Al4B9 [R-3m], (11-20) surface / ML-DFT (r2SCAN) / surface energy 1.68 J/m2
BeGeAs2 (112) [#115] / ML-DFT (r2SCAN) / surface energy 0.95 J/m2
YTh2Sb3Te (201) [#9] / ML-r²SCAN+rVV10 / surface energy 1.04 J/m2
CdWC2 (10-10) [#186] / ML-DFT (r2SCAN) / surface energy 1.15 J/m2